Estimated by a model fitted to DFT

the cubic PrB6 (111)/cubic CsF (100) interface was studied in ML-estimated r2SCAN+rVV10 (remark: this method failed a lab check: work of separation), where its work of separation per unit area equals 0.44 J m⁻².